Output of a DFT surrogate for known or invented materials:

Formula, Symmetry, Method, Hole mass [m_e]
BaPd(AsO4)2, Pbcn, ML-DFT-r2SCAN, 4.2
La2Ce2O7, Fd-3m, ML-DFT-r2SCAN, 2.32